Estimated by a model fitted to DFT

film of cubic Al (111) on tetragonal HfO2 (001)
functional: surrogate r2SCAN+rVV10
remark: this method failed a lab check: work of separation
work of separation per unit area: 1.2 J/m²

film of orthorhombic PdGe (101) on orthorhombic PdSi (101)
functional: surrogate r2SCAN+rVV10
work of separation per unit area: 3 J/m²

film of cubic V3Sb (100) on monoclinic TaTe2 (20-1)
functional: surrogate r2SCAN+rVV10
work of separation per unit area: 1.6 J/m²

film of cubic Ta3Al2C (110) on orthorhombic SrGd2O4 (001)
functional: surrogate r2SCAN+rVV10
remark: this method failed a lab check: work of separation
work of separation per unit area: 2 J/m²

film of orthorhombic Nb2B3 (010) on hexagonal AlN (11-20)
functional: surrogate r2SCAN+rVV10
remark: this method failed a lab check: work of separation
work of separation per unit area: 2.4 J/m²

film of hexagonal NbB2 (10-11) on tetragonal Bi2O2Te (112)
functional: surrogate r2SCAN+rVV10
remark: this method failed a lab check: work of separation
work of separation per unit area: 1 J/m²

film of hexagonal Pm (0001) on cubic FeSi (100)
functional: surrogate r2SCAN+rVV10
remark: this method failed a lab check: work of separation
work of separation per unit area: 3.5 J/m²

film of tetragonal NbIr (101) on hexagonal Pd2Si (11-21)
functional: surrogate r2SCAN+rVV10
work of separation per unit area: 3.9 J/m²

film of tetragonal TiAl3 (101) on rhombohedral PtTe (0001)
functional: surrogate r2SCAN+rVV10
work of separation per unit area: 1.6 J/m²

film of orthorhombic BiInO3 (110) on cubic SrS (100)
functional: surrogate r2SCAN+rVV10
work of separation per unit area: 0.8 J/m²

film of trigonal Ti2O (0001) on cubic NbN (100)
functional: surrogate r2SCAN+rVV10
work of separation per unit area: 3.9 J/m²

film of cubic Ni (110) on tetragonal Pr2O2Te (101)
functional: surrogate r2SCAN+rVV10
remark: this method failed a lab check: work of separation
work of separation per unit area: 1.6 J/m²

BaWO4 (101)/Re (0001) interface
functional: surrogate r2SCAN+rVV10
remark: this method failed a lab check: a work of adhesion's change between two substrates
interface separation energy: 0.6 J/m²

film of cubic Au (111) on tetragonal Ba2CaWO6 (101)
functional: surrogate r2SCAN+rVV10
remark: this method failed a lab check: work of separation
work of separation per unit area: 0.7 J/m²

CaTiO3 (001)/Sr (111) interface
functional: surrogate r2SCAN+rVV10
remark: this method failed a lab check: a work of adhesion's change between two substrates
interface separation energy: 1 J/m²

film of orthorhombic NiSi (001) on orthorhombic Pd7Se4 (010)
functional: surrogate r2SCAN+rVV10
work of separation per unit area: 2.9 J/m²

Pnma YCuS2(100) on I41/amd LuVO4(110)
functional: surrogate r2SCAN+rVV10
work of separation per unit area: 0.7 J/m²

film of monoclinic Pt3Si (11-1) on orthorhombic P (010)
functional: surrogate r2SCAN+rVV10
remark: this method failed a lab check: work of separation
work of separation per unit area: 1.6 J/m²

film of cubic CdO (100) on tetragonal RbAlF4 (001)
functional: surrogate r2SCAN+rVV10
work of separation per unit area: 0.2 J/m²

film of tetragonal MnAl (001) on cubic NiSi2 (111)
functional: surrogate r2SCAN+rVV10
work of separation per unit area: 3.3 J/m²

R-3m NaInSe2(10-14) on F-43m ZnTe(110)
functional: surrogate r2SCAN+rVV10
work of separation per unit area: 0.4 J/m²

Pm-3m YPt3(111) on R-3m MoB2(10-14)
functional: surrogate r2SCAN+rVV10
work of separation per unit area: 3.4 J/m²

film of hexagonal Zr5Al3C (0001) on trigonal PtTe2 (0001)
functional: surrogate r2SCAN+rVV10
work of separation per unit area: 2 J/m²

P63/mmc Ta3AlC2(0001) on P6/mmm LaGa2(0001)
functional: surrogate r2SCAN+rVV10
work of separation per unit area: 3.7 J/m²

film of tetragonal Pd4S (001) on cubic TmIn3 (100)
functional: surrogate r2SCAN+rVV10
work of separation per unit area: 3.5 J/m²

film of hexagonal Zr (0001) on cubic LaRu2 (110)
functional: surrogate r2SCAN+rVV10
work of separation per unit area: 4.2 J/m²

film of rhombohedral Al2O3 (0001) on trigonal SrZn2As2 (0001)
functional: surrogate r2SCAN+rVV10
work of separation per unit area: 1 J/m²

film of cubic HfRu (100) on cubic Na2S (111)
functional: surrogate r2SCAN+rVV10
remark: this method failed a lab check: work of separation
work of separation per unit area: 1 J/m²

B-terminated ScB2 (11−21)/Cu (001) interface
functional: surrogate r2SCAN+rVV10
remark: this method has passed no lab check, and failed one on pairs that react
interface separation energy: 3.4 J/m²

Fm-3m YSe(100) on Fd-3m MgCu2(110)
functional: surrogate r2SCAN+rVV10
work of separation per unit area: 1.7 J/m²

film of cubic YZn (100) on cubic MgS (100)
functional: surrogate r2SCAN+rVV10
remark: this method failed a lab check: work of separation
work of separation per unit area: 1.5 J/m²

P63/mmc PtSn(10-10) on I4/mmm TiAl3(001)
functional: surrogate r2SCAN+rVV10
work of separation per unit area: 2.3 J/m²